Rough figures, taken from calculations and perturbed at random

We ran approximate HSE06 on Nb on Hf's site next to S on O's site in monoclinic HfO2 (remark: a level of Nb_Hf–S_O may be missing) and found that its charge-conserving binding energy for Nb_Hf(+1) + S_O(0) → Nb_Hf–S_O(+1) is -0.04 eV.

When a P_Ge substitution beside P replacing a Ge atom in germanium is calculated with approximate HSE06, the pair binding energy at total charge 0 is 0.34 eV.

We ran approximate HSE06 on Zr on Ga's site next to interstitial H in beta-Ga2O3 (space group C2/m) and found that its binding energy (positive if they attract) (Zr_Ga(+1) + H_i(+1) + 2 e⁻ → Zr_Ga–H_i(0)) is 0.05 eV.

When the nearest-neighbour configuration of one Zn atom in place of a host Al atom and one Cl atom in place of a host O atom in α-Al2O3 is calculated with approximate HSE06 (remark: the host may rearrange around Cl_O(-1)), the binding energy (positive if they attract) (Fermi level at the conduction band's bottom) is 0.82 eV.

When Si on Zr's site next to a vacancy of Zr in monoclinic ZrO2 (space group P21/c) is calculated with approximate HSE06 (remark: the host may rearrange around Si_Zr–v_Zr(0); the host may rearrange around v_Zr(0); v_Zr can rearrange into a lower defect), the binding energy of the neutral pair is 0.7 eV.

We ran approximate HSE06 on Si occupying one In site and interstitial O on neighbouring sites in bixbyite In2O3 (space group Ia-3) and found that its defect-pair binding energy for Si_In(+1) + O_i(+2) → Si_In–O_i(+3) is 0.27 eV.

We ran approximate HSE06 on the Ti-on-Hf substitution directly beside Mg at a site normally held by Hf in HfZrO4 (space group Pc) (an ordered alloy) (remark: the host may rearrange around Mg_Hf(0)) and found that its charge-conserving binding energy for Mg_Hf(0) + Ti_Hf(0) → Mg_Hf–Ti_Hf(0) is -0.05 eV.

We ran approximate HSE06 on the nearest-neighbour configuration of a single F atom replacing O and a vacancy left by a missing Si atom in alpha-quartz SiO2 and found that its complex binding energy for total charge +1 is 3.18 eV.

We ran approximate HSE06 on a single Sc atom replacing Si directly beside the C_i defect in 4H-SiC and found that its association energy for Sc_Si(-1) + C_i(+1) → Sc_Si–C_i(0) is 1.16 eV.